crystal  space group  case  functional  energy to exchange two nearby atoms [eV]
Ni3Sb2RhSe4  P-3m1  Sb and Rh on each other's sites, charge: 0  ML-r2SCAN+rVV10  2.42
InGa2TeSe2  C2/c  pair of In_Te and Te_In antisite defects, charge: 0  ML-r2SCAN+rVV10  1.93